Learned estimates of DFT results for real and hypothetical materials

Fr3SrBiZrTe3 (space group P2_1/c, monoclinic); ML-DFT (r2SCAN); shear modulus 4.81 GPa